Estimated by a model fitted to DFT

With ML-predicted HSE06 hybrid DFT, we obtain for Na in an interstitial position neighboring a N-on-O substitution in monoclinic hafnia [P21/c] a binding energy (positive if they attract) (N_O(+5) + Na_i(+1) → N_O–Na_i(+6)) of -0.49 eV.